# Learned estimates of DFT results for materials that may not exist (not simulated directly)

| Crystal | Symmetry | Functional | Polaron-renormalized electron effective mass [m0] |
|---|---|---|---|
| YPtP | F-43m | ML-r2SCAN | 0.101 |